# ML estimates for known or invented materials (not calculations)

1. amorphous Zn75Ga17Zr8 oxide: ML-r2SCAN (remark: a learned potential made the glass) εs 13.5